1. Sc2Zn7 (P6_3/mmc, No. 194): ML-r2SCAN meta-GGA cell volume per atom 15.8 Å^3/atom